Values estimated by a neural network for possibly hypothetical materials.

When C18H20Ga2N8 (space group P-1) is calculated with ML-r2SCAN+rVV10 shifted to the HSE06 gap, the birefringence at long wavelengths is 0.28.
We ran ML-r2SCAN+rVV10 shifted to the HSE06 gap on C₁₀H₁₂CdO₈ (space group C2/c) and found that its birefringence at long wavelengths is 0.256.
We ran ML-r2SCAN+U shifted to the HSE06 gap on Mg₃Sc₂FeMo₂O₁₂ (space group P2₁/c) and found that its birefringence at long wavelengths is 0.172.
We ran ML-r2SCAN shifted to the HSE06 gap on CsAlNb₂O₇ (space group P1̄) and found that its birefringence at long wavelengths is 0.059.
When Cs₄BeIrS₄O₆ (space group P2/m) is calculated with ML-r2SCAN shifted to the HSE06 gap, the birefringence at long wavelengths is 0.204.
When Na5TbSe4O16 (space group I41/a) is calculated with ML-r2SCAN shifted to the HSE06 gap, the birefringence at long wavelengths is 0.0057.
We ran ML-r2SCAN+rVV10 shifted to the HSE06 gap on C5H8FNO2 (space group P212121) and found that its birefringence at long wavelengths is 0.058.
We ran ML-r2SCAN+rVV10 shifted to the HSE06 gap on Rb₃La₃NpS₈ (space group R3̄m) and found that its birefringence at long wavelengths is 0.132.
We ran ML-r2SCAN+rVV10 shifted to the HSE06 gap on YPTeS3 (space group P-1) and found that its birefringence at long wavelengths is 0.248.
We ran ML-r2SCAN+U+rVV10 shifted to the HSE06 gap on (NH₄)₂Pa₃O₈ (space group P4bm) and found that its birefringence at long wavelengths is 0.034.
We ran ML-r2SCAN+rVV10 shifted to the HSE06 gap on C₁₃Sr₆PaS₅ (space group P1̄) and found that its birefringence at long wavelengths is 0.33.
When CdPdF₆ (space group P3̄1c) is calculated with ML-r2SCAN+rVV10 shifted to the HSE06 gap, the birefringence at long wavelengths is 0.028.